Estimates from a network trained on simulations (not first-principles results)

Formula, Symmetry, Functional, Result
RhSbO, "P213, no. 198", ML-r2SCAN, single-crystal elastic constant C12 96 GPa
CeTiNb2CoO10, "P-31c, no. 163", ML-r2SCAN+U+rVV10, estimated Eg^dir 1.47 eV
Cmc21 BaZnF4(010) on R-3c LaAlO3(01-12), -, ML-r2SCAN+rVV10 with HSE06 band edges, conduction band offset (BaZnF4 relative to LaAlO3) -1.49 eV
SP2O7, "P21, no. 4", ML-r2SCAN+U and HSE06, "maximum e31,f of a clamped film 0.310 C/m2"